Approximate values: calculated results with some random noise added.

Approximate r2SCAN meta-GGA predicts the energy of an interstitial in In0.25Ga0.75N away from the interface, relative to the main interface site for the In0.25Ga0.75N/GaN(0001) heterojunction with an interfacial H interstitial (2D concentration of 2.85×10¹⁴ atoms per cm²) to be about 0.05 eV.
Property: energy at the Ga site in bulk Al0.25Ga0.75N relative to the main interface site; system: Sc in place of Al or Ga at the interface of Al0.25Ga0.75N on GaN(0001) (2.85×10¹⁴ per cm²); approximate HSE06 hybrid DFT value: -0.06 eV.
Turning to a substitutional Te impurity (Ge or Si site) at the Ge-on-Si(110) interface (2D concentration of 1.59×10¹⁴ atoms per cm²), the approximate r2SCAN meta-GGA substitutional impurity energy in the second atomic plane of silicon, referenced to the principal interface site amounts to 0.2 eV.
System: Cu as an interstitial at the interface of Si0.5Ge0.5 on Ge(001) (1.55×10¹⁴ per cm²) (remark: another sort of site lies lower; the alloy is an ordered stand-in); functional: approximate HSE06 hybrid DFT; interstitial site energy at the interface, referenced to the main interface site: 0.01 eV.
The approximate r2SCAN meta-GGA functional places the relative energy for Ga-site substitution in the fourth GaAs atomic layer (main interface site = 0) for B_Al or B_Ga at the Al0.5Ga0.5As/GaAs(001) interface (2D concentration of 1.56×10¹⁴ atoms per cm²) at 0.0 eV.
We consider O_As or O_P at the In0.5Ga0.5As/InP(001) interface (2D concentration of 1.43×10¹⁴ atoms per cm²), for which the approximate r2SCAN meta-GGA energy at the P site in bulk InP relative to the main interface site is 0.04 eV.
If approximate r2SCAN meta-GGA is used for Sn in place of Ge or Si at the interface of Si0.5Ge0.5 on Si(001) (1.69×10¹⁴ per cm²) (remark: the alloy is an ordered stand-in), the resulting substitutional impurity energy in the third atomic plane of silicon, referenced to the principal interface site is about 0.1 eV.
For Te incorporated on the As sublattice at the In0.5Al0.5As-on-In0.5Ga0.5As(001) interface (2D concentration of 1.44×10¹⁴ atoms per cm²), the energy at the As site in bulk In0.5Ga0.5As relative to the main interface site at the approximate HSE06 hybrid DFT level of theory is about -0.08 eV.
If approximate r2SCAN meta-GGA is used for a substitutional Bi impurity (Ge or Si site) at the Si0.5Ge0.5-on-Si(001) interface (2D concentration of 1.69×10¹⁴ atoms per cm²) (remark: the alloy is an ordered stand-in), the resulting site energy when replacing germanium in the second atomic layer of Si0.5Ge0.5, with the main interface site taken as zero is about 0.0 eV.
For S incorporated on the P sublattice at the In0.5Al0.5P-on-In0.5Ga0.5P(001) interface (2D concentration of 1.55×10¹⁴ atoms per cm²), the energy of the impurity replacing P in the third atomic layer of In0.5Ga0.5P with respect to the main interface site at the approximate r2SCAN meta-GGA level of theory is about 0.05 eV.
